A fitted model's guesses (not calculations).

Task: estimate the ML-r2SCAN+rVV10 result for Ta5N6(0001) with an iron diphosphide (101) overlayer (remark: this method failed a lab check).
Answer: work of separation 3.1 J/m²